Estimates for ideal, clean interfaces

With ML-r2SCAN+rVV10, we obtain for hexagonal GaN (10-10)/monoclinic ZnSiO3 (100) a work of separation (WoS) of 2.19 J m⁻².

Calculations on P4/mbm Nb3B2(100) on Fm-3m NaF(100) with ML-r2SCAN+rVV10 (remark: this method failed a lab check: work of separation) yield a work of separation (WoS) of 0.98 J m⁻².

With ML-r2SCAN+rVV10, we obtain for Pnma PdSi(111) on Pmc21 AlInN2(010) [wurtzite (10-10)] (remark: this method failed a lab check: work of separation) a work of separation (WoS) of 2.62 J m⁻².

With ML-r2SCAN+rVV10, we obtain for B32 LiGa (110)/monoclinic ZrS3 (001) (remark: this method failed a lab check: work of separation) a work of separation (WoS) of 1 J m⁻².

Calculations on face-centered cubic Th (110)/cubic HfPdSn (110) with ML-r2SCAN+rVV10 (remark: this method failed a lab check: work of separation) yield a work of separation (WoS) of 2.72 J m⁻².

With ML-r2SCAN+rVV10, we obtain for Al(111) on TiSi2(111) (C54 structure) (remark: this method has passed no lab check, and failed one on pairs that react) an interfacial cleavage energy of 1.75 J m⁻².

With ML-r2SCAN+rVV10, we obtain for Pm-3n V3Sn(111) on Fm-3m Li2Te(111) (remark: this method failed a lab check: work of separation) a work of separation (WoS) of 1.03 J m⁻².

Calculations on R-3m RbLuO2(0001) on Cmcm BaZnOS(110) with ML-r2SCAN+rVV10 yield a work of separation (WoS) of 0.6 J m⁻².

With ML-r2SCAN+rVV10, we obtain for trigonal NiTe2 (0001)/cubic ScSe (100) a work of separation (WoS) of 0.98 J m⁻².

Calculations on face-centered cubic Rh (110)/monoclinic PbTi3O7 (100) with ML-r2SCAN+rVV10 (remark: this method failed a lab check: work of separation) yield a work of separation (WoS) of 1.37 J m⁻².

Calculations on P63/mmc Zr(0001) on Fm-3m CaSe(100) with ML-r2SCAN+rVV10 (remark: this method failed a lab check: work of separation) yield a work of separation (WoS) of 1.15 J m⁻².

With ML-r2SCAN+rVV10, we obtain for cubic Rb2PbCl6 (110)/rhombohedral Ba3W2O9 (01-12) a work of separation (WoS) of 0.23 J m⁻².

With ML-r2SCAN+rVV10, we obtain for α-GaF3 (01-12)/antifluorite K2Te (110) a work of separation (WoS) of 0.56 J m⁻².

Calculations on tugarinovite-structured MoO2 (010) covered by Sr (111) with ML-r2SCAN+rVV10 (remark: this method has passed no lab check, and failed one on pairs that react) yield an interfacial cleavage energy of 2.48 J m⁻².

With ML-r2SCAN+rVV10, we obtain for tetragonal FeNi (101)/tetragonal CrO2 (110) a work of separation (WoS) of 1.92 J m⁻².

Calculations on Pm-3m PdCu3(111) on P21/c La2Si2O7(001) with ML-r2SCAN+rVV10 (remark: this method failed a lab check: work of separation) yield a work of separation (WoS) of 1.04 J m⁻².

With ML-r2SCAN+rVV10, we obtain for monoclinic MoO2 (010)/orthorhombic AuSn4 (010) a work of separation (WoS) of 0.56 J m⁻².

With ML-r2SCAN+rVV10, we obtain for scheelite-type CaZnF4 (001)/pyroxene-type BiGaO3 (001) a work of separation (WoS) of 1.14 J m⁻².

Calculations on cubic SrHg (100)/cubic KMgF3 (100) with ML-r2SCAN+rVV10 (remark: this method failed a lab check: work of separation) yield a work of separation (WoS) of 1.04 J m⁻².

With ML-r2SCAN+rVV10, we obtain for orthorhombic Cr3C2 (001)/A-Nd2O3 (0001) (remark: this method failed a lab check: work of separation) a work of separation (WoS) of 1.93 J m⁻².

Calculations on Fd-3m LuIr2(111) on Fm-3m Co2FeAl(111) with ML-r2SCAN+rVV10 yield a work of separation (WoS) of 3.89 J m⁻².

Calculations on Pm-3m TmMg(110) on Pm-3m Pd3Sn(100) with ML-r2SCAN+rVV10 yield a work of separation (WoS) of 4.05 J m⁻².

With ML-r2SCAN+rVV10, we obtain for hexagonal Ti (10-11)/orthorhombic K2PtS2 (011) (remark: this method failed a lab check: work of separation) a work of separation (WoS) of 1.36 J m⁻².

With ML-r2SCAN+rVV10, we obtain for body-centered cubic Mo (111)/orthorhombic InS (010) (remark: this method failed a lab check: work of separation) a work of separation (WoS) of 2.96 J m⁻².

Calculations on P6/mmm ZrB2(10-11) on Fm-3m Fe3Al(110) with ML-r2SCAN+rVV10 yield a work of separation (WoS) of 3.91 J m⁻².

Calculations on body-centered cubic Nb (110)/tetragonal BaTiO3 (110) with ML-r2SCAN+rVV10 (remark: this method failed a lab check: work of separation) yield a work of separation (WoS) of 2.07 J m⁻².

Calculations on monoclinic Nb6C5 (110)/face-centered cubic Au (110) with ML-r2SCAN+rVV10 yield a work of separation (WoS) of 3.05 J m⁻².

Calculations on hexagonal Ru (0001)/tetragonal Ga2AsP (100) [zincblende (110)] with ML-r2SCAN+rVV10 (remark: this method failed a lab check: work of separation) yield a work of separation (WoS) of 2.48 J m⁻².

Calculations on cubic LaSn3 (110)/hexagonal HfB2 (10-11) with ML-r2SCAN+rVV10 yield a work of separation (WoS) of 2 J m⁻².

With ML-r2SCAN+rVV10, we obtain for FeB-type ZrGe (110)/orthorhombic NbB (010) a work of separation (WoS) of 3.5 J m⁻².

With ML-r2SCAN+rVV10, we obtain for tetragonal ZnF2 (110)/MoSi2-type OsAl2 (001) a work of separation (WoS) of 1.52 J m⁻².

With ML-r2SCAN+rVV10, we obtain for hexagonal Hf (10-11)/NaCl-type LiI (100) (remark: this method failed a lab check: work of separation) a work of separation (WoS) of 0.76 J m⁻².